crystal  space group  method  remark  estimated smallest direct band-gap energy Eg,dir [eV]
V3SeF7  C2/c  ML-r2SCAN+U  -  1.01
cesium dysprosium telluride (CsDyTe2)  P42212, No. 94  ML-HSE06  4f levels left out  2.26
ZnMn4O5  Immm  ML-HSE06  -  2.70
GaCO4  P-3, No. 147  ML-r2SCAN+rVV10  -  3.95
Cs3Mg3Sb5I2Cl22  P-1, No. 2  ML-HSE06  -  3.40
germanium carbide  Pnma, No. 62  ML-HSE06  -  2.45
RbBSbH  P3m1, No. 156  ML-r2SCAN+rVV10  -  1.90
C8Br7N3O3  Cc, No. 9  ML-HSE06  -  3.06
potassium titanium fluoride (KTiF4)  C2/c, No. 15  ML-r2SCAN+U  -  2.10
C11H9N5OS  P-1, No. 2  ML-HSE06  -  3.53
RuGeTe  Pbca, No. 61  ML-r2SCAN  -  0.72
lithium cobalt oxide (Li11Co2O8)  Pmm2, No. 25  ML-HSE06  -  2.80